A machine-learned model estimated all of the following values to approximate the stated functional; they are not calculations or measurements. Some random noise has been added.

The table lists the ML-r2SCAN energy of segregation (dopant at the optimal interface site minus dopant in the semiconductor) for one C atom in an interstitial position at the boundary between germanium (111) and a film of aluminum (remark: an idealized interface) as -2.8 eV.
In this work, the segregation energy (minimum dopant energy over interface sites minus its energy within the semiconductor) for a single Mn interstitial at an interface site in the a-In0.9P0.1O1.6/silicon (100) stack (remark: an idealized interface; a learned potential made the glass) at the ML-r2SCAN level is 0.03 eV.
For Sb at a site normally held by Si at the plane of contact between lanthanum dihydride (relaxed from COD 1538926) and silicon (111) (remark: an idealized interface), the segregation energy (negative when the best interface site is more stable than a site inside the semiconductor) expected from ML-r2SCAN is -0.87 eV.
For a system consisting of Mo at an interstitial site at the gadolinium (hcp)/SiGe (110) interface (remark: an idealized interface), the ML-r2SCAN segregation energy (best interface site versus semiconductor bulk, negative values favour pile-up) is -2.9 eV.
Within the ML-r2SCAN approximation, the solute segregation energy (energy with the dopant at its preferred interface site less that with it in the semiconductor) for an interface between a-HfSiO4 and silicon (100) containing the Se-on-Si substitution (remark: an idealized interface; a learned potential made the glass) takes the value -2.1 eV.
The energy of segregation (dopant at the optimal interface site minus dopant in the semiconductor) obtained with ML-r2SCAN for the Ni3Ge (Cu3Au type)/silicon (110) heterointerface hosting the Li interstitial (remark: an idealized interface) is -0.4 eV.
The ML-r2SCAN result for the segregation energy (final minus initial energy as the dopant leaves the semiconductor interior for the best interface site) of the Au_i defect at the boundary between SiGe (110) and a film of nickel germanide (remark: an idealized interface) is -2.0 eV.
With ML-r2SCAN, the solute segregation energy (energy with the dopant at its preferred interface site less that with it in the semiconductor) for Ga at a site normally held by Ge at an interface site in the Zr5Ge3/germanium (111) stack (remark: an idealized interface) is -0.42 eV.
For a system consisting of an interstitial Al atom at the Ir2Si (Co2Si type)/SiGe (110) interface (remark: an idealized interface), the ML-r2SCAN best-site segregation energy is -3.0 eV.
